Machine-learned estimates follow: all values approximate what the named method would give, and none is a calculation or measurement. Some random noise has been added.

The entry for substitutional Zn at the interface between AuCu₃ (relaxed from COD 9013496) and Si (001) (remark: an idealized interface) records the estimated r²SCAN segregation energy (best interface site versus semiconductor bulk, negative values favour pile-up) as -1.8 eV.
For the relaxed work of separation for an interface holding 1.4e15 S atoms per square centimetre between Mo (110) and tetragonal zirconia-type HfO₂ (001) (remark: this method failed a lab check: a work of adhesion's change between two substrates), the estimated r2SCAN+rVV10 value is 0.44 J/m^2.
With estimated HSE, the binding energy E_b (neutral pair from neutral constituents, isolated defects minus complex) for Cu on Si's site next to interstitial Cl in 3C-SiC (F-43m) is 3.2 eV.
Question: For the HfRu (relaxed from COD 1538250)/Si (110) interface with the Ti_i defect (remark: an idealized interface), what is the dopant segregation energy in estimated r²SCAN? Answer: -2.5 eV.
For a single Bi atom replacing Si at the boundary between Si (111) and a film of Rh₂Si (remark: an idealized interface), the segregation energy (best interface site versus semiconductor bulk, negative values favour pile-up) expected from estimated r²SCAN is -1.2 eV.
If estimated HSE is used for a complex of an O-site vacancy and Se incorporated on the O sublattice in monoclinic ZrO2 (#14), the resulting E_bind (neutral pair from neutral constituents, positive if bound) is 0.82 eV.
Checked the estimated HSE binding energy (positive if they attract) (between neutral defects) for Cu on Si's site next to interstitial Al in diamond cubic Si (Fd-3m) and got 3.1 eV.
The estimated HSE data give the binding energy (positive if they attract) (between neutral defects) for Ni_Si-Zr_Si in zinc blende Si0.5Ge0.5 (ordered arrangement of the alloy atoms) as about 1.08 eV.
If you need the Eb (neutral defects, energy cost of separating the pair) for As on Se's site next to Sb on Se's site in 2H-WSe2 (P63/mmc), estimated HSE gives 0.62 eV.
For the Y₅Ge₃/Si (001) interface with As substituting for Si (remark: an idealized interface), the segregation energy expected from estimated r²SCAN is -1.2 eV.
What does estimated r²SCAN give for the segregation energy (energy change on moving the dopant from inside the semiconductor to its most stable interface site) of an interface between CoSi and Si (110) containing substitutional C on the Si site (remark: an idealized interface)? -0.2 eV.
Property: binding energy (positive if they attract) (between neutral defects); system: the complex formed by B-site Fe and B-site vanadium in cubic AsB; estimated HSE value: about 1.7 eV.
If you need the interface segregation energy for Na at an interstitial site sitting between the a-HfO₁.₂₂N₀.₅₂ film and the SiGe (001) surface (remark: an idealized interface; a learned potential made the glass), estimated r²SCAN gives -3.0 eV.
[estimated HSE] The total vacancy-dopant binding energy for a single B3PV defect in diamond cubic Si (Fd-3m) (remark: all defects neutral) is about 3.7 eV.
For an interface holding Cl at 0.60 monolayer coverage between TiAl (101) and Hf-terminated SrHfO₃ (101) (remark: this method failed a lab check: a work of adhesion's change between two substrates), we find the estimated r2SCAN+rVV10 work of separation (relaxed separated slabs minus the joined interface, per unit area, with the impurity on its preferred side) to be about 0.64 J/m^2.
The table lists the estimated HSE pairing energy (positive if bound) for neutral defects for the Nb-Zn pair (Nb_{Si}–Zn_{i}) in sinoite (disilicon dinitride oxide) as 1.42 eV.
For the interfacial segregation energy (energy at the preferred interface site, taking the semiconductor interior as zero) for substitutional Ge at the plane of contact between a-La₂O₃ and Si (001) (remark: an idealized interface; a learned potential made the glass), the estimated r²SCAN value is -0.1 eV.
